Values estimated by a neural network for possibly hypothetical materials (not simulated directly).

We ran ML-r²SCAN on DyLiS2 [R-3m, rhombohedral] and found that its E_f is -2.13 eV/atom.
We ran ML-r2SCAN with HSE06's shift on amorphous Ti12P10Se78 (remark: a learned potential made the glass; this method failed a lab check) and found that its estimated optical gap E_opt from Tauc extrapolation is 1.43 eV.
We ran ML-r²SCAN on a GaIn2Ca(100) slab [I4/mmm, tetragonal] and found that its E_surf is 0.60 J m⁻².
We ran ML-r²SCAN on Zn solute in hcp Co at 450 K and found that its ΔG_seg at grain boundaries is -0.13 eV.
When the amorphous SiO2/HfO2 interface modified by an oxide layer of 75 at.% W and 25 at.% Yb on a cation basis is calculated with ML-r²SCAN (remark: a learned potential made the glass; this method failed a lab check; the HfO2 is largely crystalline), the threshold voltage shift ΔVth is -0.144 V.
We ran ML-HSE06 + spin-orbit coupling on the AlSb–In0.25Ga0.75Sb heterointerface on GaSb(001) (remark: this method failed a lab check) and found that its conduction band offset of the second layer with respect to the first layer is -0.55 eV.
We ran ML-HSEsol on Zn15Sr16BaTe32 [F222, orthorhombic] and found that its E_f is -1.27 eV/atom.
When BaSrZn2Si4O12 [C2/c] is calculated with ML-r²SCAN (remark: without LO-TO splitting), the highest Γ-point phonon frequency is 1085 cm^-1.